Machine-learning estimates, not calculations

{"formula": "orthorhombic perovskite NdScO3 (100)/hexagonal WS2 (0001) interface", "xc": "ML-estimated r²SCAN+rVV10", "ideal work of separation [J/m^2]": 0.49}
{"formula": "monoclinic HfZrO4 (001) [ferroelectric hafnia (100)]/monoclinic HfSe3 (001) interface", "xc": "ML-estimated r²SCAN+rVV10", "ideal work of separation [J/m^2]": 0.45}
{"formula": "orthorhombic SrH2 (100)/orthorhombic SrCaGe (100) interface", "xc": "ML-estimated r²SCAN+rVV10", "ideal work of separation [J/m^2]": 0.53}
{"formula": "hexagonal Ta4AlC3 (0001)/rutile-type IrO2 (110) interface", "xc": "ML-estimated r²SCAN+rVV10", "ideal work of separation [J/m^2]": 4.68}
{"formula": "cubic ZnS (110)/cubic Na2S (110) interface", "xc": "ML-estimated r²SCAN+rVV10", "ideal work of separation [J/m^2]": 0.62}
{"formula": "Mn5Si3-type Y5Si3 (0001)/face-centered cubic Au (110) interface", "xc": "ML-estimated r²SCAN+rVV10", "ideal work of separation [J/m^2]": 3.77}
{"formula": "cubic InP (110)/bixbyite-type Pr2O3 (110) interface", "xc": "ML-estimated r²SCAN+rVV10", "ideal work of separation [J/m^2]": 1.28}
{"formula": "cubic SnF3 (110)/rhombohedral KLaS2 (10-14) interface", "xc": "ML-estimated r²SCAN+rVV10", "ideal work of separation [J/m^2]": 0.49}
{"formula": "orthorhombic RuB2 (100)/trigonal SrMg2N2 (0001) interface", "xc": "ML-estimated r²SCAN+rVV10", "remark": "this method failed a lab check: work of separation", "ideal work of separation [J/m^2]": 2.42}
{"formula": "orthorhombic PdSi (011)/hexagonal CaAgAs (10-10) interface", "xc": "ML-estimated r²SCAN+rVV10", "remark": "this method failed a lab check: work of separation", "ideal work of separation [J/m^2]": 1.82}
{"formula": "tetragonal FeNi (100)/B2 NdCd (100) interface", "xc": "ML-estimated r²SCAN+rVV10", "ideal work of separation [J/m^2]": 3.36}
{"formula": "cubic ScPtSb (110)/spinel MgSc2S4 (110) interface", "xc": "ML-estimated r²SCAN+rVV10", "ideal work of separation [J/m^2]": 0.94}